According to ML-r2SCAN+rVV10, orthorhombic Cd1 Ga4 Mg6 (Cmcm) has a cohesive energy of 2.25 eV/atom.
At the ML-DFT (r2SCAN) level, trigonal Al4 Co6 Ir1 Rh1 Ti4 (P-3m1) shows a cohesive energy of 5.30 eV/atom.
According to ML-DFT (r2SCAN), rhombohedral Ag1 B1 Pd6 Zn2 (R-3m) has a cohesive energy of 3.97 eV/atom.
At the ML-r2SCAN+rVV10 level, rhombohedral N4 Si5 (R3m) shows a cohesive energy of 5.73 eV/atom.
According to ML-DFT (r2SCAN), tetragonal Al5 Pd1 Sc1 (P4/mmm) has a cohesive energy of 4.29 eV/atom.
At the ML-DFT (r2SCAN) level, trigonal Ga1 Ir1 Mg1 O6 Sc1 (P3m1) shows a cohesive energy of 5.57 eV/atom.
According to ML-DFT (r2SCAN), orthorhombic Ag10 Al4 Ba2 Ca1 Ga3 (Cmc2_1) has a cohesive energy of 3.10 eV/atom.
At the ML-r2SCAN+rVV10 level, rhombohedral Cd1 Cs2 P2 Rb2 (R-3m) shows a cohesive energy of 2.10 eV/atom.
According to ML-r2SCAN+rVV10, monoclinic Am1 K1 Se6 Th1 (P2_1/c) has a cohesive energy of 4.40 eV/atom.
At the ML-DFT (r2SCAN) level, IrWO6 (R-3) shows a cohesive energy of 5.40 eV/atom.
At the ML-DFT (r2SCAN) level, monoclinic Ag1 S2 Se1 Sn1 Y1 (Cm) shows a cohesive energy of 4.25 eV/atom.
According to ML-r2SCAN+rVV10, hexagonal Hf1 Na4 O4 (P-6m2) has a cohesive energy of 4.77 eV/atom.
According to ML-DFT (r2SCAN), hexagonal Cu4 Ga2 Hf3 (P-62m) has a cohesive energy of 4.85 eV/atom.
At the ML-DFT (r2SCAN) level, KCa3La3Ga4Ni12Pd (P-6) shows a cohesive energy of 4.09 eV/atom.
According to ML-DFT (r2SCAN), monoclinic Cs3 Ga4 Na1 Te6 (C2/m) has a cohesive energy of 2.87 eV/atom.
At the ML-r2SCAN+rVV10 level, Ba3MgSe4 (Cmmm) shows a cohesive energy of 4.48 eV/atom.
At the ML-DFT (r2SCAN) level, YCoCu3Ge12Rh10 (Amm2) shows a cohesive energy of 5.00 eV/atom.
According to ML-DFT (r2SCAN), hexagonal Al12 Ca1 (P6_3/m) has a cohesive energy of 3.47 eV/atom.
According to ML-r2SCAN+rVV10, orthorhombic Ge4 Pd1 Zr3 (Immm) has a cohesive energy of 5.61 eV/atom.
At the ML-DFT (r2SCAN) level, orthorhombic Al2 Hf2 O19 Sc4 Si2 Sn1 (Pnma) shows a cohesive energy of 6.79 eV/atom.
According to ML-r2SCAN+rVV10, monoclinic Ni1 Sc3 Se8 (C2/m) has a cohesive energy of 4.46 eV/atom.
At the ML-r2SCAN+rVV10 level, orthorhombic Ag1 Li1 Rb2 Te2 (Ibam) shows a cohesive energy of 2.85 eV/atom.
At the ML-DFT (r2SCAN) level, orthorhombic N4 Sn1 Ti1 Zn2 (Pmn2_1) shows a cohesive energy of 4.33 eV/atom.
At the ML-r2SCAN+rVV10 level, monoclinic F1 Li1 Pd2 (P2_1) shows a cohesive energy of 3.94 eV/atom.
At the ML-DFT (r2SCAN) level, BaLa(AlO3)F2 (P63/m) shows a cohesive energy of 6.23 eV/atom.
At the ML-DFT (r2SCAN) level, Pd2Ni (C2/m) shows a cohesive energy of 4.27 eV/atom.
According to ML-r2SCAN+rVV10, Li4CdGe2Se3S4 (C2) has a cohesive energy of 3.54 eV/atom.
According to ML-DFT (r2SCAN), tetragonal Hf2 N1 (I4/mmm) has a cohesive energy of 7.16 eV/atom.
At the ML-DFT (r2SCAN) level, rhombohedral Au1 Ga9 La2 Pt3 Rh3 (R-3m) shows a cohesive energy of 4.69 eV/atom.
At the ML-DFT (r2SCAN) level, cubic Co1 Cu6 Sn1 Te8 (F-43m) shows a cohesive energy of 3.21 eV/atom.
At the ML-DFT (r2SCAN) level, Zn4SnSe2S3 (P4/nmm) shows a cohesive energy of 3.12 eV/atom.
At the ML-r2SCAN+rVV10 level, La8Bi3Te4Se (R-3m) shows a cohesive energy of 5.11 eV/atom.